crystal & space group & method & remark & estimated lowest direct energy gap with spin–orbit effects [eV] \\
\hline
Sr6Sn2NF & Fm-3m & ML-r2SCAN & - & 0.07 \\
CsCa2IO6 & Pnnm & ML-r2SCAN & - & 3.52 \\
Ag2Al2TeO3 & C2 & ML-GW (G₀W₀@r2SCAN) & - & 2.62 \\
Hg3GeO2I6 & P-3m1 & ML-r2SCAN+rVV10 & - & 1.12 \\
H19C15SN3O4 & P-1 & ML-HSE06 & - & 2.93 \\
Li14Ge2Te9 & P-1 & ML-HSE06 & - & 2.09 \\
Sr3O2Se3 & Immm & ML-HSE06 & - & 2.05 \\
Ag2Al2PbS6 & C2/m & ML-r2SCAN & - & 1.02 \\
LiTa5Zn2O15 & P2/c & ML-r2SCAN & - & 3.87 \\
In4GeSe7 & Pc & ML-r2SCAN+rVV10 & - & 1.61 \\
Ga10H27C21N8 & P1 & ML-r2SCAN+rVV10 & - & 1.52 \\
BaCa2Po3 & Immm & ML-r2SCAN+rVV10 & - & 1.27 \\
FrPtIO6 & P312 & ML-r2SCAN & - & 2.32 \\
Sc2TeS2 & R-3m & ML-r2SCAN+rVV10 & - & 1.56 \\
AcBrF2 & Pm & ML-HSE06 & - & 6.03 \\
Rb2YBiSe4 & P21 & ML-HSE06 & - & 1.95 \\
Hf3ZrAg8Se12 & R3m & ML-r2SCAN & - & 1.45 \\
Ag2ZnSiS4 & I-4 & ML-GW (G₀W₀@r2SCAN) & - & 3.14 \\
Na5AuSb2 & R-3m & ML-r2SCAN+rVV10 & - & 0.91 \\
Nb2Rh2GaBi & I-42d & ML-r2SCAN & - & 0.64 \\
K2TlErF6 & R3 & ML-HSE06 & 4f levels left out & 5.91 \\
FrCa2Au3P2 & R-3m & ML-r2SCAN & - & 0.45 \\
Cd2BeTe2Se & Cmc21 & ML-r2SCAN+rVV10 & - & 1.61 \\
Sr2Ge2S5 & P-1 & ML-HSE06 & - & 3.03 \\